Predictions of a model fitted to DFT for real and hypothetical materials (not calculations):

[ML-r2SCAN+rVV10] orthorhombic Mn7HgB8Se3S21 (Cmcm): elastic constant (C12) = 23 GPa